formula & symmetry & case & theory & remark & transition level above valence band (0/-1) [eV] \\
\hline
triclinic Cs$_2$Au$_2$SnS$_4$ & P-1, #2 & N$_\text{S}$ & ML-HSE & further charges may be stable & 1.68 \\